Machine-learning estimates, not calculations

At the ML-r²SCAN+rVV10 level, IrSi(011) (MnP structure) with an Ag(111) overlayer (remark: this method has passed no lab check, and failed one on pairs that react) shows an interfacial work of separation of 2.2 J/m2.
At the ML-r²SCAN+rVV10 level, a fcc Au(111)/orthorhombic Cu2SnTe3(121) stack shows an interfacial work of separation of 1.04 J/m2.
According to ML-r²SCAN+rVV10, an orthorhombic NiGe(001)/orthorhombic Ag2BaSnS4(010) stack (remark: this method failed a lab check: work of separation) has an interfacial work of separation of 0.88 J/m2.
At the ML-r²SCAN+rVV10 level, an orthorhombic PbZrO3(100)/cubic TiNiSn(110) stack shows an interfacial work of separation of 1.29 J/m2.
According to ML-r²SCAN+rVV10, Pnma YAlO3(001) on Pnma GdGaO3(001) has an interfacial work of separation of 3.9 J/m2.
At the ML-r²SCAN+rVV10 level, Ga2O3(11−20) (corundum structure) with a V(110) overlayer (remark: this method failed a lab check: a work of adhesion's change between two substrates) shows an interfacial work of separation of 4.25 J/m2.
At the ML-r²SCAN+rVV10 level, a cubic Fe(110)/cubic SrTiO3(110) stack (remark: this method failed a lab check: work of separation) shows an interfacial work of separation of 1.61 J/m2.
At the ML-r²SCAN+rVV10 level, an orthorhombic Nb2C(100)/chalcopyrite MgGeP2(110) stack (remark: this method failed a lab check: work of separation) shows an interfacial work of separation of 2.63 J/m2.
According to ML-r²SCAN+rVV10, Fe(110) on BeAl2O4(101) (olivine structure) (remark: this method failed a lab check: a work of adhesion's change between two substrates) has an interfacial work of separation of 1.5 J/m2.
According to ML-r²SCAN+rVV10, a hexagonal C(0001)/tetragonal Mn2Au(001) stack has an interfacial work of separation of 0.63 J/m2.
At the ML-r²SCAN+rVV10 level, a hexagonal Pm(0001)/tetragonal MoSi2(001) stack shows an interfacial work of separation of 3.47 J/m2.
At the ML-r²SCAN+rVV10 level, RuAl(110) on C-ended Ti3AlC(111) (antiperovskite structure) (remark: this method has passed no lab check, and failed one on pairs that react) shows an interfacial work of separation of 4.58 J/m2.
At the ML-r²SCAN+rVV10 level, an orthorhombic SiS2(010)/orthorhombic SrBi2Ta2O9(100) stack shows an interfacial work of separation of 0.32 J/m2.
At the ML-r²SCAN+rVV10 level, a tetragonal LaOCl(001)/rock-salt LiH(100) stack shows an interfacial work of separation of 0.23 J/m2.
At the ML-r²SCAN+rVV10 level, a monoclinic HfSe3(001)/kesterite Cu2ZnSnS4(100) stack shows an interfacial work of separation of 0.18 J/m2.
According to ML-r²SCAN+rVV10, a bcc Nb(100)/TaN(11-20) [P-62m] stack has an interfacial work of separation of 3.9 J/m2.
At the ML-r²SCAN+rVV10 level, an orthorhombic Nb2C(201)/tetragonal SrNb4O6(001) stack shows an interfacial work of separation of 2.5 J/m2.
According to ML-r²SCAN+rVV10, a monoclinic MoO2(10-1)/tetragonal Li2CN2(101) stack (remark: this method failed a lab check: work of separation) has an interfacial work of separation of 0.96 J/m2.
According to ML-r²SCAN+rVV10, a MoSi2-type TaNi2(001)/CrB-type TaB(001) stack has an interfacial work of separation of 5.33 J/m2.
According to ML-r²SCAN+rVV10, a trigonal Ta2C(01-11)/hcp Er(0001) stack has an interfacial work of separation of 3.21 J/m2.
At the ML-r²SCAN+rVV10 level, C-terminated WC(0001) (tungsten carbide structure) with a Pb(001) overlayer (remark: this method has passed no lab check, and failed one on pairs that react) shows an interfacial work of separation of 2.15 J/m2.
According to ML-r²SCAN+rVV10, a γ′-Cu3Al(021)/bcc K(110) stack has an interfacial work of separation of 1.13 J/m2.
According to ML-r²SCAN+rVV10, an antifluorite Rh2P(100)/cubic CdTe(110) stack (remark: this method failed a lab check: work of separation) has an interfacial work of separation of 2.36 J/m2.
At the ML-r²SCAN+rVV10 level, a cubic AgBr(111)/monoclinic In6S7(101) stack shows an interfacial work of separation of 0.64 J/m2.
At the ML-r²SCAN+rVV10 level, Pd2Si(11−21) (Fe2P structure) with a Ti(0001) overlayer (remark: this method has passed no lab check, and failed one on pairs that react) shows an interfacial work of separation of 4.18 J/m2.
At the ML-r²SCAN+rVV10 level, a delafossite PtCoO2(01-12)/hexagonal Ho(0001) stack shows an interfacial work of separation of 4.35 J/m2.
At the ML-r²SCAN+rVV10 level, a spinel Co3O4(100)/cubic LiCl(100) stack shows an interfacial work of separation of 0.83 J/m2.
According to ML-r²SCAN+rVV10, a fluorite CaF2(110)/perovskite YCrO3(100) stack has an interfacial work of separation of 1.35 J/m2.
According to ML-r²SCAN+rVV10, a hexagonal Ti2InN(0001)/orthorhombic ZrTe5(010) stack has an interfacial work of separation of 2.23 J/m2.
At the ML-r²SCAN+rVV10 level, a cubic V3Sb(100)/SiO2(001) [I-42d] stack (remark: this method failed a lab check: work of separation) shows an interfacial work of separation of 3.46 J/m2.
At the ML-r²SCAN+rVV10 level, a rhombohedral ScBO3(10-11)/orthorhombic Ca2Sn(100) stack shows an interfacial work of separation of 1.16 J/m2.
At the ML-r²SCAN+rVV10 level, a monoclinic Pd7Se2(10-1)/cubic LaNi2(110) stack shows an interfacial work of separation of 3.29 J/m2.